# Properties predicted by machine learning (not first-principles results)

We ran ML-r²SCAN on a (010)-oriented Fe$_{15}$Se$_{12}$In$_2$As$_2$ surface (P2/m, monoclinic) and found that its adsorption energy of H by r2SCAN is 0.19 eV.

We ran ML-r²SCAN+rVV10 on P63/mmc WSe2(0001) on P6/mmm YCu5(0001) (remark: this method failed a lab check) and found that its work of separation is 1.10 J/m².

We ran ML-r²SCAN on GeNbN (P4/nmm, tetragonal) and found that its predicted band gap is 0.00 eV.

When a triiron silicide (111) [Fm$\bar{3}$m] contact on strontium dialuminate (100) [C2/c] is calculated with ML-r²SCAN+rVV10 with HSE06 band edges (remark: this method failed a lab check), the electron barrier is 1.34 eV.

We ran ML-r²SCAN on BaHfF6 (R-3m) and found that its hole mass is 3.22 m_e.

We ran ML-r²SCAN with HSE06 band edges on Zr$_2$Rh on a β-Ga$_2$O$_3$ (010) substrate (remark: this method failed a lab check) and found that its electron barrier is 0.10 eV.

When Au8SnS6 (Pna21) is calculated with ML-HSE06 with spin-orbit coupling where it matters, averaged at 300 K, over all directions, the mean hole mass in HSE06 is 1.65 mₑ.

We ran ML-r²SCAN+U on Mn$_2$O$_5$As (C2/c, monoclinic) and found that its mean electron effective mass is 1.81 electron masses.

When ULiSe$_2$ (R$\bar{3}$m, rhombohedral) is calculated with ML-HSE, the predicted band gap is 0.42 eV.

We ran ML-r²SCAN+rVV10 on amorphous Al–B–N (29 at.% Al, 45 at.% B and 26 at.% N, density 3.109 g/cm³) (remark: a learned potential made the glass) and found that its Young's modulus is 401 GPa.

We ran ML-r²SCAN+rVV10 on amorphous BiGeO$_x$ (Bi:Ge = 56:44) (remark: a learned potential made the glass) and found that its density is 6.96 g/cm³.

When amorphous HfZnSiO$_x$ (Hf:Zn:Si = 78:16:6) is calculated with ML-r²SCAN+rVV10 (remark: a learned potential made the glass), the Young's modulus is 138 GPa.

We ran an ML model of a learned potential on amorphous Ti-Ge-O-N (cation ratio Ti:Ge = 52:48, N/(N+O) = 0.09) and found that its density is 3.95 g/cm³.

When a (110)-oriented beta-Cu$_2$As$_2$O$_7$ surface (from the bulk band edges) is calculated with ML-HSE, the ionization potential is 8.42 eV.

When Ba3Fe3WO10 (P21/c) is calculated with ML-r²SCAN+U, the bulk modulus is 131 GPa.

When Si substituting for B (SiB) in BaB$_2$Se$_4$ (Cccm, orthorhombic) (under the most favorable growth conditions for the defect) is calculated with ML-r²SCAN+rVV10 with HSE06 band edges (remark: further charges may be stable), the formation energy with Fermi level in mid gap is 1.19 eV.

When amorphous Al-La-Hf-O-N (cation ratio Al:La:Hf = 37:37:26, N/(N+O) = 0.32) is calculated with ML-r²SCAN with HSE06's shift (remark: a learned potential made the glass; this method failed a lab check), the predicted Tauc gap is 3.77 eV.

We ran ML-r²SCAN with HSE06 band edges on LaGa$_2$ on an AlGaN$_2$ (000$\bar{1}$) substrate (remark: this method failed a lab check) and found that its electron barrier is 2.10 eV.

We ran ML-r²SCAN on C11H12N2O2 (P-1) (temperature: 300) and found that its mean lattice thermal conductivity with one isotope of each element at 300 K by the Boltzmann equation in r2SCAN is 1.69 W/(m K).

When a (001)-oriented Y$_2$Si$_2$O$_7$ surface (P2$_1$/c, monoclinic) is calculated with ML-r²SCAN, the ionization potential is 6.82 eV.

We ran ML-r²SCAN+rVV10 on a (103)-oriented Sn$_5$TeS$_4$ surface (I2$_1$2$_1$2$_1$, orthorhombic) (from the bulk band edges) and found that its ionization potential is 4.58 eV.

We ran ML-RPBE on a (111)-oriented Pt surface and found that its adsorption energy of CO by RPBE is -1.52 eV.

When I-42d CuInS2(110) on P4/nmm TeO(001) is calculated with ML-r²SCAN+rVV10 with HSE06 band edges, the valence offset (film less substrate) is -0.05 eV.

When Y5P4W3O25 (Amm2) (at 300 K) is calculated with ML-r²SCAN, the isotopically pure lattice thermal conductivity is 2.92 W/(m K).